Q: What does ML-r2SCAN give for monoclinic As2BaO6 (space group C2/c, monoclinic)?
A: The optical dielectric constant is 3.15.

Task: estimate the ML-HSE06 result for Li4SeS (space group P4mm).
Answer: optical dielectric constant 3.85

Task: estimate the ML-r2SCAN result for orthorhombic Ag7AsCaP22 (space group Amm2, orthorhombic).
Answer: electronic dielectric permittivity ε_el (r2SCAN meta-GGA) 11.1

Task: estimate the ML-r2SCAN+U and HSE06 result for monoclinic O11Tl4V4 (space group Pm, monoclinic).
Answer: optical dielectric constant 4.78

Task: estimate the ML-r2SCAN result for Ca3SnS4 (space group Cc).
Answer: optical dielectric constant 7.05

Q: What does ML-r2SCAN give for triclinic In2O2Se3Zn2 (space group P1, triclinic)?
A: The electronic dielectric permittivity ε_el (r2SCAN meta-GGA) is 6.26.

Q: What does ML-HSE06, on the structure from r2SCAN+U give for triclinic C14H16O (space group P-1, triclinic)?
A: The optical dielectric constant is 2.80.

Task: estimate the ML-r2SCAN+U and HSE06 result for trigonal CaMnO10PdTa2 (space group P321, trigonal).
Answer: optical dielectric constant 5.58

Q: What does ML-r2SCAN give for tetragonal Cl4F9Hg3K3Pt (space group I4/mmm, tetragonal)?
A: The optical dielectric constant is 2.92.

Q: What does ML-r2SCAN give for orthorhombic Ga9Ir3Rh2Sb2ScV (space group Pmn21, orthorhombic)?
A: The optical dielectric constant is 19.7.

Task: estimate the ML-r2SCAN and r2SCAN+rVV10 result for Au2S3 (space group Pnnm).
Answer: optical dielectric constant 9.9

Task: estimate the ML-r2SCAN result for cubic yttrium(III) nitride (space group Fm-3m, cubic).
Answer: optical dielectric constant 9.5